According to ML-r2SCAN, the (010) BrHfIN2Zr surface (No. 2) has an ionization energy of 6.2 eV.
According to ML-r2SCAN, the (110) O6PuZr2 surface (No. 71) has an ionization energy of 6.1 eV.
At the ML-r2SCAN level, the (100) ordered Sn0.5Ge0.5C surface (No. 33) shows an ionization energy of 5.1 eV.
At the ML-r²SCAN+rVV10 level, the (-111) SeSi2Zn surface (No. 2) shows an ionization energy of 5.1 eV.
According to ML-r2SCAN, the (001) H7K3Ru surface (No. 42) has an ionization energy of 3.7 eV.
At the ML-PBEsol level, the (11-1) As2O5 surface (No. 15) shows an ionization energy of 8.3 eV.
At the ML-r²SCAN+U+rVV10 level, the (201) Fr2GeOS2 surface (No. 12) shows an ionization energy of 4.4 eV.
At the ML-r²SCAN+rVV10 level, the (010) FNbO3Zn surface (No. 12) shows an ionization energy of 7.3 eV.
According to ML-r2SCAN, the (112) CsHf2N3 surface (No. 139) has an ionization energy of 2.8 eV.
According to ML-r²SCAN+rVV10, the (100) surface of B4Se3 (Pnnm) has an ionization energy of 5.3 eV.
According to ML-r2SCAN, the (011) surface of CuMgInTe3 (C2221) has an ionization energy of 5.1 eV.
At the ML-r2SCAN level, the (001) AgGaO8S2 surface (No. 12) shows an ionization energy of 5.9 eV.
At the ML-r²SCAN+rVV10 level, the (010) surface of KRbSi2Sn2Ge2P6 (Cmc21) shows an ionization energy of 2.3 eV.
At the ML-r2SCAN level, the (10-14) surface of Ca4ZnO5 (R-3m) shows an ionization energy of 4.3 eV.
At the ML-r2SCAN level, the (010) N6NbSi2Ta surface (No. 15) shows an ionization energy of 5.9 eV.
At the ML-r²SCAN+rVV10 level, the (001) CaRb2S4U surface (No. 10) shows an ionization energy of 1.5 eV.
At the ML-r²SCAN+rVV10 level, the (11-22) BeCdP2S6 surface (No. 163) shows an ionization energy of 6.3 eV.
At the ML-r2SCAN level, the (11-20) PSe3YZn3 surface (No. 160) shows an ionization energy of 5.3 eV.
According to ML-r2SCAN, the (101) surface of Ca2Y2O5 (P21/m) has an ionization energy of 4.9 eV.
At the ML-r2SCAN level, the (110) surface of LiEuPSe4 (Ama2) shows an ionization energy of 4.5 eV.
According to ML-r2SCAN, the (010) Al2As4MgSn surface (No. 31) has an ionization energy of 5.4 eV.
At the ML-r2SCAN level, the (11-1) PaS6Sr2V surface (No. 14) shows an ionization energy of 5.1 eV.
According to ML-r2SCAN, the (112) surface of Mg2TeS (P-4m2) has an ionization energy of 6.0 eV.
According to ML-r2SCAN, the (100) surface of C12H10O2S2 (P21/c) has an ionization energy of 5.0 eV.